Approximate values from a learned model for real and hypothetical materials.

According to ML-hybrid DFT (HSE06), HfGa$_3$YCa$_2$Si$_2$O$_{14}$ (C2, no. 5) (remark: without LO-TO splitting) has a top zone-centre optical mode of 1000 cm-1.
At the ML-DFT (r2SCAN) level, Ir$_{15}$Sr$_2$O$_{32}$ (R$\bar{3}$, no. 148) (remark: without LO-TO splitting) shows a top zone-centre optical mode of 739 cm-1.
At the ML-DFT (r2SCAN) level, Zr$_6$Hf$_2$C$_5$O$_4$ (C2/m, no. 12) (remark: without LO-TO splitting) shows a top zone-centre optical mode of 663 cm-1.
According to ML-r2SCAN+rVV10, C4H18B12 (C2/c) (remark: without LO-TO splitting) has a top zone-centre optical mode of 2877 cm-1.